compound, theory, interface energy [J/m²]
TiSi–InGaP2(001) interface, ML-DFT (r2SCAN), 0.48
"NiAl on Si(001), with segregated O", ML-DFT (r2SCAN), 0.23
PtGa2–InP(001) interface, ML-DFT (r2SCAN), 0.76
Ta3Sn on F-terminated diamond(111), ML-DFT (r2SCAN), -3.83
IrSn2 on InGaAs2(001), ML-DFT (r2SCAN), 0.92
Ni3Ge–In2AsP(001) interface, ML-DFT (r2SCAN), 0.84
TaPt2–ZnSe(110) interface, ML-DFT (r2SCAN), 1.45
BeCu–AlN(0001) interface, ML-DFT (r2SCAN), 1.88
CuAl–BeTe(001) interface, ML-DFT (r2SCAN), 1.08
ScNi2Ga on InGaP2(110), ML-DFT (r2SCAN), -0.12
Lu on ZnO(10-10), ML-DFT (r2SCAN), -7.10
CoGa3 on InAlAs2(001), ML-DFT (r2SCAN), 0.80
Mg2Cu on GaSb(001), ML-DFT (r2SCAN), 0.31
GdB6–CdTe(001) interface, ML-DFT (r2SCAN), 0.58
TaB2–AlAs(110) interface, ML-DFT (r2SCAN), 1.41
PdSn3 on Si(111), ML-DFT (r2SCAN), 0.55
Ti5Si3–ZnO(0001) interface, ML-DFT (r2SCAN), -2.02
Er–AlGaN2(0001) interface, ML-DFT (r2SCAN), -2.28
HfPd3–3C-SiC(001) interface, ML-DFT (r2SCAN), 1.74
ZrGe on ZnS(110), ML-DFT (r2SCAN), -0.15
Ni2In3–AlGaAs2(110) interface, ML-DFT (r2SCAN), 0.96
W2B–AlGaN2(000-1) interface, ML-DFT (r2SCAN), 2.49
"YIr on Si(001), with segregated Sb", ML-DFT (r2SCAN), -0.05
Zr2Ag–InGaAs2(110) interface, ML-DFT (r2SCAN), -0.96
TaGe2–Ga2AsP(110) interface, ML-DFT (r2SCAN), 1.12
GdSi2–6H-SiC(000-1) interface, ML-DFT (r2SCAN), 1.53
CrB–InAlAs2(110) interface, ML-DFT (r2SCAN), 2.13
ZrIr2–BP(001) interface, ML-DFT (r2SCAN), 1.26
Ti2N–c-BN(110) interface, ML-DFT (r2SCAN), 3.12
Cu2Sb–Cd2SeTe(001) interface, ML-DFT (r2SCAN), 0.49
Ni3B–H-terminated diamond(001) interface, ML-DFT (r2SCAN), 2.52
YPt2–AlAs(001) interface, ML-DFT (r2SCAN), 0.39